Li2SrNpCl8 (space group No. 10)
functional: ML-r²SCAN+rVV10
VB1–VB2 splitting in the spin channel of the VBM: 0.07 eV

BaCo(MoO4)2 (space group No. 9)
functional: ML-r²SCAN+U
VB1–VB2 splitting in the spin channel of the VBM: 0.01 eV

SrMnO2Cl (space group No. 63)
functional: ML-r²SCAN+U
VB1–VB2 splitting in the spin channel of the VBM: 0.03 eV

FePaTcO6 (space group No. 163)
functional: ML-r²SCAN+U
VB1–VB2 splitting in the spin channel of the VBM: 0.00 eV

Er2CrS4 (space group No. 29)
functional: ML-r²SCAN
VB1–VB2 splitting in the spin channel of the VBM: 0.00 eV

Na3Ba2NpO6 (space group No. 12)
functional: ML-r²SCAN
VB1–VB2 splitting in the spin channel of the VBM: 0.50 eV

TiMn4Nb3O16 (space group No. 142)
functional: ML-r²SCAN+U
VB1–VB2 splitting in the spin channel of the VBM: 0.02 eV

Ni6V2Mo2O17 (space group No. 155)
functional: ML-r²SCAN+U
VB1–VB2 splitting in the spin channel of the VBM: 0.01 eV

Ba4Sr12Ga2FeSe6F31 (space group No. 62)
functional: ML-r²SCAN
VB1–VB2 splitting in the spin channel of the VBM: 0.00 eV

ScRePt2Sn2 (space group No. 31)
functional: ML-r²SCAN
VB1–VB2 splitting in the spin channel of the VBM: 0.01 eV

CeCr(BO3)2 (space group No. 148)
functional: ML-r²SCAN+U
VB1–VB2 splitting in the spin channel of the VBM: 1.55 eV

TlCuPdF5 (space group No. 62)
functional: ML-r²SCAN
VB1–VB2 splitting in the spin channel of the VBM: 0.01 eV